Machine-learning estimates, not calculations

| crystal | space group | case | theory | remark | result |
|---|---|---|---|---|---|
| 4H-SiC | P63mc | Pd_C–S_C | ML-estimated HSE | shallow levels aren't counted | E(0/+) - E_VBM 1.95 eV |
| ferroelectric orthorhombic HfO2 | - | W_Hf–H_i | ML-predicted HSE | - | binding energy E_b for W_Hf (q = +1) + H_i (q = +1) ⇌ (W_Hf-H_i) (q = +2) (positive means attraction) 0.01 eV |
| monoclinic ZrO2 | - | Sc_Zr–V_Zr | ML-HSE | shallow levels aren't counted | E(2−/−) - E_VBM 2.14 eV |